According to ML-r2SCAN, SiPb3W6O14 (P21/c) has an estimated band-gap energy of 0.9 eV.
According to ML-r2SCAN, the (013) surface of Sr6ZrTi2Fe3O18 (Pmmm) has a surface energy σ of 1.2 J/m^2.
According to ML-r2SCAN+rVV10, the CuBeLaSe3(20-1) surface (Cm) has an ionization potential of 5.2 eV.
According to ML-HSE06, the (310) surface of Tm4Sc6Cd5Se20 (Fd-3m) (from the bulk band edges) (remark: 4f levels left out) has an ionization potential of 6.0 eV.
At the ML-r2SCAN+rVV10 level, In(101) on Al-ended Ti2AlN(0001) (211 MAX structure) (remark: this method failed a lab check) shows a W_sep of 1.5 J/m^2.
According to ML-r2SCAN, Hf2Sc2Os2In5 (Pbam) has a G-modulus of 58 GPa.
According to ML-PBEsol, ordered Ba0.5Ca0.5Ho3 (P63/mmc) has a ΔE_f of 0.1 eV atom⁻¹.
At the ML-r2SCAN level, LaZr5 (Cm) shows a ħω_p of 2.7 eV.